Surrogate-model predictions

Task: estimate the estimated r2SCAN+rVV10 result for the Y<sub>2</sub>C<sub>3</sub>(110) [I-43d]/Ge(110) [Fd-3m] interface (remark: this method failed a lab check: work of separation).
Answer: interfacial work of separation 2.5 J m-2

Q: What does estimated r2SCAN+rVV10 give for the Te<sub>3</sub>SeO<sub>8</sub>(001) [P-1]/Er<sub>2</sub>O<sub>2</sub>Se(0001) [P-3m1] interface?
A: The interfacial work of separation is 0.6 J m-2.

Task: estimate the estimated r2SCAN+rVV10 result for the BaAgSb(11-20) [P6<sub>3</sub>/mmc]/CaMg<sub>2</sub>Bi<sub>2</sub>(0001) [P-3m1] interface.
Answer: interfacial work of separation 0.9 J m-2

Task: estimate the estimated r2SCAN+rVV10 result for the Pd<sub>16</sub>S<sub>7</sub>(110) [I-43m]/PtIn<sub>2</sub>(110) [Fm-3m] interface.
Answer: interfacial work of separation 2.5 J m-2

Task: estimate the estimated r2SCAN+rVV10 result for the Ti(10-10) [P6<sub>3</sub>/mmc]/Ar(110) [Fm-3m] interface (remark: this method failed a lab check: work of separation).
Answer: interfacial work of separation 0.1 J m-2

Task: estimate the estimated r2SCAN+rVV10 result for P63/mmc Cr2AlC(10-10) on P63/mcm Y5Si3(10-10).
Answer: interfacial work of separation 2.2 J m-2

Q: What does estimated r2SCAN+rVV10 give for the Sn(110) [I4<sub>1</sub>/amd]/BaTe<sub>3</sub>(101) [P-42<sub>1</sub>m] interface (remark: this method failed a lab check: work of separation)?
A: The interfacial work of separation is 0.6 J m-2.

Q: What does estimated r2SCAN+rVV10 give for the Co<sub>2</sub>FeAl(111) [Fm-3m]/Pd<sub>7</sub>Se<sub>4</sub>(010) [P2<sub>1</sub>2<sub>1</sub>2] interface?
A: The interfacial work of separation is 3.4 J m-2.

Q: What does estimated r2SCAN+rVV10 give for the SrF<sub>2</sub>(110) [Fm-3m]/Pb<sub>2</sub>ZrTiO<sub>6</sub>(110) [I4mm] [perovskite (100)] interface?
A: The interfacial work of separation is 1.4 J m-2.

Q: What does estimated r2SCAN+rVV10 give for Im-3m Na(110) on P63mc GaN(11-20) (remark: this method failed a lab check: work of separation)?
A: The interfacial work of separation is 0.9 J m-2.

Task: estimate the estimated r2SCAN+rVV10 result for the LaPt<sub>2</sub>(100) [Fd-3m]/YbIn(110) [Pm-3m] interface.
Answer: interfacial work of separation 2.5 J m-2

Q: What does estimated r2SCAN+rVV10 give for Cmcm ZrSi2(010) on Fd-3m YPt2(110)?
A: The interfacial work of separation is 3.9 J m-2.